Estimated by a model fitted to DFT

## 3C-SiC, Sc-for-C substitution neighboring a C vacancy defect (Sc_C–Vac_C)
ML-hybrid DFT (HSE06) results
Eb (neutral pair from neutral constituents, positive = bound): 2.84 eV

## zinc-blende ZnS, Zr-for-Zn substitution neighboring a Cu interstitial (Zr_Zn–Cu_i)
ML-estimated hybrid DFT (HSE06) results
Eb (EF at midgap, positive = bound): -0.56 eV

## α-CaF2, Mg-for-Ca substitution neighboring a Zn-for-Ca substitution (Mg_Ca–Zn_Ca)
ML-estimated hybrid DFT (HSE06) results
Eb ((Mg_Ca–Zn_Ca)^1+ formed from Mg_Ca^0 + Zn_Ca^1+, positive = bound): 0.33 eV

## monoclinic HfO2 (P21/c), Mg on Hf's site next to interstitial Mn
estimated hybrid DFT (HSE06) results
Eb ((Mg_Hf–Mn_i)^3+ formed from Mg_Hf^0 + Mn_i^3+, positive = bound): 3.06 eV

## cuprite Cu2O, Cl-for-O substitution neighboring a Si-for-Cu substitution (Cl_O–Si_Cu)
ML-estimated hybrid DFT (HSE06) results
Eb ((Cl_O–Si_Cu)^1+ formed from Cl_O^0 + Si_Cu^1+, positive = bound): 0.08 eV

## sapphire (Al2O3), I-for-O substitution neighboring a Zn-for-Al substitution (I_O–Zn_Al)
estimated hybrid DFT (HSE06) results
Eb ((I_O–Zn_Al)^3+ formed from I_O^2+ + Zn_Al^1+, positive = bound): 1.72 eV

## Si, Mn interstitial neighboring a native Si interstitial (Mn_i–Si_i)
ML-hybrid DFT (HSE06) results
Eb (EF at the CBM, positive = bound): 2.33 eV

## monoclinic ZrO2 (P21/c), In-for-Zr substitution neighboring a Na-for-Zr substitution (In_Zr–Na_Zr)
estimated hybrid DFT (HSE06) results
Eb (neutral pair from neutral constituents, positive = bound): 1.4 eV

## β-Ga2O3 (C2/m), C-for-O substitution neighboring a vanadium interstitial
ML-predicted hybrid DFT (HSE06) results
Eb ((C_O–vanadium_i)^3+ formed from C_O^1+ + vanadium_i^2+, positive = bound): 0.8 eV

## alpha-quartz SiO2 (P3221), As-for-Si substitution neighboring a Si-on-O antisite defect (As_Si–Si_O)
estimated hybrid DFT (HSE06) results
Eb (EF at midgap, positive = bound): 3.3 eV

## h-BN (P63/mmc), Cu on B's site next to La on B's site
estimated hybrid DFT (HSE06) results
Eb (neutral pair from neutral constituents, positive = bound): 2.03 eV

## hexagonal La2O3, Sr-for-La substitution neighboring a vanadium interstitial
estimated hybrid DFT (HSE06) results
Eb ((Sr_La–vanadium_i)^2- formed from Sr_La^1- + vanadium_i^1-, positive = bound): 0.11 eV

## beta-Si3N4 (P63/m), Cd on Si's site next to Ge on Si's site
surrogate hybrid DFT (HSE06) results
Eb (neutral pair from neutral constituents, positive = bound): 0.07 eV

## diamond (C), substitutional F neighboring substitutional In (F_C–In_C)
surrogate hybrid DFT (HSE06) results
Eb ((F_C–In_C)^3- formed from F_C^2- + In_C^1-, positive = bound): 3.61 eV

## wurtzite BeO (P63mc), C-for-O substitution neighboring a F-for-O substitution (C_O–F_O)
ML-estimated hybrid DFT (HSE06) results
Eb ((C_O–F_O)^5+ formed from C_O^4+ + F_O^1+, positive = bound): -2.11 eV

## rutile TiO2, Ca-for-Ti substitution neighboring an Y-for-Ti substitution (Ca_Ti–Y_Ti)
surrogate hybrid DFT (HSE06) results
Eb (neutral pair from neutral constituents, positive = bound): 0.34 eV

## AlN, Sn-for-Al substitution neighboring a Na interstitial (Sn_Al–Na_i)
ML-hybrid DFT (HSE06) results
Eb ((Sn_Al–Na_i)^2- formed from Sn_Al^1- + Na_i^1-, positive = bound): 1.2 eV

## 2H-MoS2, Sn-for-Mo substitution neighboring a W-for-Mo substitution (Sn_Mo–W_Mo)
ML-estimated hybrid DFT (HSE06) results
Eb ((Sn_Mo–W_Mo)^0 formed from Sn_Mo^0 + W_Mo^0, positive = bound): -0.16 eV

## GaN, Ag-for-Ga substitution neighboring an O-for-N substitution (Ag_Ga–O_N)
ML-predicted hybrid DFT (HSE06) results
Eb ((Ag_Ga–O_N)^1+ formed from Ag_Ga^0 + O_N^1+, positive = bound): 0.6 eV

## Si2N2O (Cmc21), Fe on Si's site next to a vacancy of N
surrogate hybrid DFT (HSE06) results
Eb ((Fe_Si–Vac_N)^1+ formed from Fe_Si^0 + Vac_N^1+, positive = bound): 1.86 eV

## GaP, B-for-Ga substitution neighboring a Zn-for-Ga substitution (B_Ga–Zn_Ga)
estimated hybrid DFT (HSE06) results
Eb (EF at the CBM, positive = bound): 0.03 eV

## GaAs, Li-for-Ga substitution neighboring an Y-for-Ga substitution (Li_Ga–Y_Ga)
ML-estimated hybrid DFT (HSE06) results
Eb (neutral pair from neutral constituents, positive = bound): 0.23 eV

## CuAu-I ordered InGaAs2 (P-4m2), B on In's site next to Ti on In's site, an ordered alloy
ML-estimated hybrid DFT (HSE06) results
Eb ((B_In–Ti_In)^1+ formed from B_In^0 + Ti_In^1+, positive = bound): -0.09 eV

## InP, Be-for-In substitution neighboring a S-for-P substitution (Be_In–S_P)
surrogate hybrid DFT (HSE06) results
Eb (EF at the CBM, positive = bound): 0.43 eV